Output of a DFT surrogate for known or invented materials

ScCo$_2$P$_2$ [I4/mmm, No. 139] was studied in ML-r2SCAN, where its elastic constant (C33) equals 321 GPa.

Sc4MgRh5 [P4/mmm] was studied in ML-r2SCAN, where its elastic constant (C33) equals 232 GPa.

Within ML-r2SCAN+rVV10, Sb$_7$GaBi$_2$N$_2$ [I4/mmm, No. 139] is found to have an elastic constant (C33) of 78 GPa.

Within ML-r2SCAN, YMnIrSb$_2$ [R$\bar{3}$m, No. 166] is found to have an elastic constant (C33) of 135 GPa.

Within ML-r2SCAN, Li$_3$PdAu$_4$ [P4/mmm, No. 123] is found to have an elastic constant (C33) of 118 GPa.

BaZnTa [Imm2] was studied in ML-r2SCAN, where its elastic constant (C33) equals 56 GPa.

Within ML-r2SCAN, Pt$_2$TiAl [Pmmm, No. 47] is found to have an elastic constant (C33) of 311 GPa.

Be$_3$Cr$_3$Ni$_3$Pt$_4$Rh$_6$ [P4$_1$, No. 76] was studied in ML-r2SCAN, where its elastic constant (C33) equals 319 GPa.

Within ML-r2SCAN+rVV10, Cu$_2$HgGeTe$_2$S$_2$ [Fmm2, No. 42] is found to have an elastic constant (C33) of 80 GPa.

Y$_2$Th$_4$Ni$_3$Sn$_3$ [P4/mmm, No. 123] was studied in ML-r2SCAN, where its elastic constant (C33) equals 129 GPa.

Zr$_2$CoAl$_3$ [R$\bar{3}$m, No. 166] was studied in ML-r2SCAN, where its elastic constant (C33) equals 253 GPa.

YPtIn4 [Cmcm] was studied in ML-r2SCAN, where its elastic constant (C33) equals 111 GPa.

Within ML-r2SCAN, La$_3$Zn$_2$Co$_6$Si$_8$ [P$\bar{3}$m1, No. 164] is found to have an elastic constant (C33) of 215 GPa.

Within ML-r2SCAN, Sc$_4$SiAs$_2$Se [P2/m, No. 10] is found to have an elastic constant (C33) of 148 GPa.

Within ML-r2SCAN, Ni$_5$CuIn$_4$ [P4/mmm, No. 123] is found to have an elastic constant (C33) of 167 GPa.

Within ML-r2SCAN, NaScF$_4$ [Pnma, No. 62] is found to have an elastic constant (C33) of 101 GPa.

La$_2$Au$_4$Ga$_3$Sn [P$\bar{4}$m2, No. 115] was studied in ML-r2SCAN, where its elastic constant (C33) equals 133 GPa.

Within ML-r2SCAN, Ta2Zn5Fe3Ni7 [Pca21] is found to have an elastic constant (C33) of 262 GPa.

Within ML-r2SCAN, Ta$_2$NiRh$_2$ [Cmc2$_1$, No. 36] is found to have an elastic constant (C33) of 382 GPa.

Within ML-r2SCAN, HfInGa$_2$ [Cmcm, No. 63] is found to have an elastic constant (C33) of 169 GPa.

Within ML-r2SCAN+U+rVV10, C20H28CaK2O26 [C2/m] is found to have an elastic constant (C33) of 39 GPa.

Within ML-r2SCAN, La$_4$Co$_2$Al$_5$ [C2/m, No. 12] is found to have an elastic constant (C33) of 96 GPa.

Within ML-r2SCAN, Nb$_6$WPt [P2$_1$/m, No. 11] is found to have an elastic constant (C33) of 317 GPa.

PdPt$_4$Au [C2/m, No. 12] was studied in ML-r2SCAN, where its elastic constant (C33) equals 296 GPa.

Within ML-r2SCAN, VIr$_4$Au [Pmmm, No. 47] is found to have an elastic constant (C33) of 454 GPa.

Within ML-r2SCAN+rVV10, La$_3$SnHg [Cmmm, No. 65] is found to have an elastic constant (C33) of 76 GPa.

Within ML-r2SCAN, Ta$_2$MnFe [P4/mmm, No. 123] is found to have an elastic constant (C33) of 403 GPa.

Within ML-r2SCAN, Ba$_2$Sr$_3$ZnMg$_2$Si$_4$O$_{16}$ [P3m1, No. 156] is found to have an elastic constant (C33) of 246 GPa.

rhombohedral neodymium aluminum borate was studied in ML-r2SCAN, where its elastic constant (C33) equals 272 GPa.

Mg3MnBAsO8 [P21/m] was studied in ML-r2SCAN+U, where its elastic constant (C33) equals 268 GPa.

Within ML-r2SCAN, La$_2$Co$_2$SnC [Immm, No. 71] is found to have an elastic constant (C33) of 128 GPa.

Ag$_5$SnGe [P4/mmm, No. 123] was studied in ML-r2SCAN, where its elastic constant (C33) equals 107 GPa.